Properties predicted by machine learning for possibly hypothetical materials

We ran ML-r²SCAN+rVV10 on a C14H16CdN2O6Cr(100) slab in C2/c (from the bulk band edges) and found that its valence band maximum below the vacuum level is 5.3 eV.
We ran ML-r2SCAN on the (100) surface plane of Ca2NBr (calcium nitride bromide) in R-3m (from the bulk band edges) and found that its valence band maximum below the vacuum level is 4.3 eV.
When a CuP10(100) slab in P-1 (from the bulk band edges) is calculated with ML-r²SCAN+rVV10, the valence band maximum below the vacuum level is 5.2 eV.
We ran ML-r2SCAN on the (10-1) surface of Mg2Sn2AsP3 in C2 (from the bulk band edges) and found that its valence band maximum below the vacuum level is 5.5 eV.
When a Nd3MnInS7(10-10) slab in P6_3 (from the bulk band edges) is calculated with ML-r2SCAN (remark: 4f levels left out), the valence band maximum below the vacuum level is 5.2 eV.
We ran ML-r2SCAN on a LiSnB6(001) slab in Cmce (from the bulk band edges) and found that its valence band maximum below the vacuum level is 5.2 eV.
We ran ML-r²SCAN+rVV10 on the (10-13) surface of BaZn2P2 in P-3m1 (from the bulk band edges) and found that its valence band maximum below the vacuum level is 3.6 eV.
When a MgBi2O4(0001) slab in R-3m (from the bulk band edges) is calculated with ML-r²SCAN+rVV10, the valence band maximum below the vacuum level is 4.7 eV.
When a Hg2CdS2Br2(100) slab in P2_1/c (from the bulk band edges) is calculated with ML-HSE06, the valence band maximum below the vacuum level is 7.1 eV.
We ran ML-r2SCAN on a SnSeO4(11-1) slab in C2/c (from the bulk band edges) and found that its valence band maximum below the vacuum level is 6.9 eV.
When a Mg4Te3O(010) slab in Pmn2_1 (from the bulk band edges) is calculated with ML-HSE06, the valence band maximum below the vacuum level is 6.1 eV.
When a Ba2SnSe2S2(100) slab in P2_1/m (from the bulk band edges) is calculated with ML-HSE06, the valence band maximum below the vacuum level is 5.6 eV.